- AuAl<sub>2</sub> (111) contact to ML SnS<sub>2</sub>: ML-r2SCAN+rVV10 with HSE06 band edges (remark: this method failed a lab check) Φ<sub>Bn</sub> 0.35 eV
- Ba(TeCN)Cl (P2<sub>1</sub>/m): ML-r2SCANh static relative permittivity 7.6
- Ta5Ru3 (Im-3m): ML-DFT (r2SCAN) bulk modulus K 257 GPa
- amorphous SiO<sub>2</sub>/HfO<sub>2</sub> interface modified by an oxide layer of 75 at.% W and 25 at.% Nb on a cation basis: ML-DFT (r2SCAN) (remark: a learned potential made the glass; this method failed a lab check; the HfO2 is largely crystalline) V<sub>t</sub> shift -0.204 V
- SmRuC<sub>2</sub> (Cmcm): ML-hybrid DFT (HSE06) (remark: 4f levels left out) estimated band gap 0.00 eV
- V<sub>4</sub>Fe<sub>2</sub>Ag<sub>8</sub>Ru (01-12) surface (R-3m): ML-DFT (r2SCAN) surface energy per unit area 1.33 J/m^2
- HgBe<sub>4</sub>Te<sub>5</sub> (210) surface (I-4): ML-DFT (r2SCAN) ionization potential (IP) 5.53 eV
- ordered Cs<sub>0.5</sub>Rb<sub>0.5</sub>Ag<sub>2</sub>IBr<sub>2</sub> (P1): ML-r2SCAN+rVV10 heat of formation -0.88 eV atom⁻¹
- amorphous Ge<sub>24</sub>Se<sub>60</sub>S<sub>16</sub>: ML-r2SCAN+D3 (remark: a learned potential made the glass) E<sub>form</sub> -0.13 eV atom⁻¹
- BiPF<sub>8</sub> (1-21) surface (P-1): ML-r2SCAN+rVV10 ionization potential (IP) 9.69 eV
- SrCaCrTc<sub>2</sub>O<sub>12</sub> (C2), T = 300 K: ML-DFT (r2SCAN) κ<sub>lat</sub> without phonon-isotope scattering 0.85 W/(m K)
- β-(In<sub>x</sub>Ga<sub>1−x</sub>)<sub>2</sub>O<sub>3</sub> (x = 0.125)/β-(Al<sub>x</sub>Ga<sub>1−x</sub>)<sub>2</sub>O<sub>3</sub> (x = 0.375) interface grown on β-AlGaO<sub>3</sub>(001): an ML model of a dielectric-dependent hybrid+SOC (remark: this method failed a lab check) valence band offset E<sub>v</sub>(β-In<sub>0.25</sub>Ga<sub>1.75</sub>O<sub>3</sub>) − E<sub>v</sub>(β-Al<sub>0.75</sub>Ga<sub>1.25</sub>O<sub>3</sub>) 0.13 eV
- GaAs0.8125Sb0.1875/In0.3125Al0.4375Ga0.25As0.75P0.25 on GaAs(001): ML-HSE06+SOC (remark: this method failed a lab check) valence band offset E<sub>v</sub>(GaAs<sub>0.8125</sub>Sb<sub>0.1875</sub>) − E<sub>v</sub>(In<sub>0.3125</sub>Al<sub>0.4375</sub>Ga<sub>0.25</sub>As<sub>0.75</sub>P<sub>0.25</sub>) 0.56 eV
- Ta<sub>2</sub>GeRh (P4/mmm): ML-DFT (r2SCAN) shear modulus of elasticity 74 GPa
- GaP/Al<sub>0.5625</sub>Ga<sub>0.4375</sub>As<sub>0.3125</sub>P<sub>0.6875</sub> interface grown on AlAs(001): ML-HSE06+SOC (remark: this method failed a lab check) conduction band offset E<sub>c</sub>(Al<sub>0.5625</sub>Ga<sub>0.4375</sub>As<sub>0.3125</sub>P<sub>0.6875</sub>) − E<sub>c</sub>(GaP) -0.01 eV
- Sm2Ru2Fe (Immm): ML-DFT (r2SCAN) bulk modulus K 111 GPa